Estimated by a model fitted to DFT

Cu(111) (Fm3̄m) deposited on YPd₃(111) (Pm3̄m) was studied in ML-r²SCAN+rVV10, where its work of separation equals 3.11 J/m². Within ML-r²SCAN+rVV10, LaCd(110) (Pm3̄m) deposited on Hf(101̄0) (P6₃/mmc) is found to have a work of separation of 2.51 J/m². Bi(0001) (R3̄m) deposited on Ru₇B₃(101̄0) (P6₃mc) was studied in ML-r²SCAN+rVV10, where its work of separation equals 2.09 J/m². Pnma ZrPtGe(001) on Pm-3m AuZn(111) was studied in ML-r²SCAN+rVV10, where its work of separation equals 2.62 J/m². TiO(201̄) (C2/m) deposited on GeTe(100) (Fm3̄m) was studied in ML-r²SCAN+rVV10 (remark: this method failed a lab check: work of separation), where its work of separation equals 1.7 J/m². GaSb(110) (F4̄3m) deposited on Sc₂S₃(001) (Fddd) was studied in ML-r²SCAN+rVV10, where its work of separation equals 0.41 J/m². Within ML-r²SCAN+rVV10, YCu₅(0001) (P6/mmm) deposited on TiRu(110) (Pm3̄m) is found to have a work of separation of 3.84 J/m². Hf₃AlN(001) (Cmcm) deposited on Nb(110) (Im3̄m) was studied in ML-r²SCAN+rVV10, where its work of separation equals 3.64 J/m².